Machine-learning estimates, not calculations

Within estimated r²SCAN+rVV10, an Al(111) (Fm-3m)/LuPd(110) (Pm-3m) junction is found to have a work of separation of 2.33 J/m². Within estimated r²SCAN+rVV10, R-3m Bi2Se3(0001) on Cmcm NaAlF4(010) is found to have a work of separation of 0.21 J/m².